Estimates, from a fitted model

Columns: ML-estimated band gap [eV]; ML-estimated static relative permittivity
K₆Ge₁.₂Si₀.₈O₇: 4.59, 7.4
GeH3I: 4.55, 5.9
CdErKS₃: 3.23, 11.2
MnC₂S₁.₉₂O₀.₀₈N₂: 4.20, 6.3
TlBiSeS₀.₉₂O₀.₀₈: 0.28, 134
MoMn₂O₄: 1.99, 15.0
K₃As₇Ga₆: 1.21, 14.4
calcium orthotellurate: 4.21, 12.7
CaMgYb₂O₆: 3.47, 18.7
AgBS₂: 3.36, 8.3
C₀.₀₄₄₂N₀.₀₁₄₇Ge₀.₉₂₆Mg₀.₀₁₅: 0.67, 17.0
CsTb3MnSb4: 0.32, 16.2
WS0.8Se1.2: 1.80, 12.0
CeSCl: 2.29, 12.8
HgHBr: 3.69, 12.2
LiNb₀.₉₆Ta₀.₀₄O₃ (R3c, #161): 3.89, 42.4
Cu₂MnBaS₄: 1.21, 11.8
Na2Mn1.5Fe0.5O3: 2.47, 11.2
Zn₀.₉₉Sn₀.₀₁O: 3.26, 8.4
K₀.₉₆Cs₀.₀₄SmP₂S₇: 2.90, 10.1
Ru₃In₅Mg₄CsSe₁₈: 1.33, 11.4
Si0.5S5Dy2Sn0.5: 2.25, 16.5
ZnYb₂B₄S₁₀: 2.10, 11.0
Sr₄Si₃S₉F₂: 3.70, 9.5